{"compound": "hexagonal BN(0001) on Sr2MgN2(110) [I4/mmm]", "method": "ML-r²SCAN+rVV10", "remark": "this method failed a lab check", "work of separation [J/m²]": 0.42}
{"compound": "Rb2Ti(IO3)6", "space_group": "R-3", "system": "temperature: 300 K", "method": "ML-r2SCAN", "monoisotopic lattice thermal conductivity [W m⁻¹ K⁻¹]": 1.19}